| formula | space group | theory | remark | result |
|---|---|---|---|---|
| triclinic Be1 Ga2 O3 S1 | P1 | ML-r2SCAN meta-GGA | - | phonon contribution to the Helmholtz free energy (T = 200 K) 67.2 meV atom⁻¹ |
| Ti4SrAl5 | P4/mmm | ML-r2SCAN meta-GGA | - | θD 477 K |
| P6222 NbSi2(10-10) on R-3m MgAl2Se4(0001) | - | ML-r2SCAN+rVV10 with HSE06 band edges | this method failed a lab check | hole Schottky barrier 1.80 eV |
| orthorhombic Be1 Cd1 Fe4 Se3 Te3 | Pnma | ML-r2SCAN+rVV10 | - | mdh* 3.90 mₑ |
| SrBaSn(PO4)2 | P21/m | ML-r2SCAN shifted to the HSE06 gap | - | Abbe number (νd) 40.0 |
| rhombohedral calcium titanate | R-3 | ML-r2SCAN shifted to the HSE06 gap | - | birefringence at a wavelength of 589 nm 0.114 |
| P-421c Pd4S(100) on P63mc GaN(11-20) | - | ML-r2SCAN+rVV10 | - | interfacial dipole -0.02 eV |
| trigonal Al3 Cu1 Zn2 | P-3m1 | ML-r2SCAN meta-GGA | - | largest principal plasma frequency 8.75 eV |
| monoclinic Ag4 Au5 Ga2 | C2/m | ML-r2SCAN meta-GGA | - | atomisation energy per atom including spin-orbit effects 3.25 eV/atom |
| tetragonal Al4 Cu3 Li1 Y2 | P-4m2 | ML-r2SCAN meta-GGA | - | ρλ product along the best axis 9.9 ×10⁻¹⁶ Ω m² |
| trigonal Cu1 In2 K1 O4 | P-3m1 | ML-r2SCAN+U | - | energy advantage of parallel spin alignment over the best alternative arrangement -3 meV per magnetic atom |
| amorphous Ti70Ta30 oxide | - | ML-r2SCAN with HSE06's shift | a learned potential made the glass; this method failed a lab check | n(633 nm) 2.327 |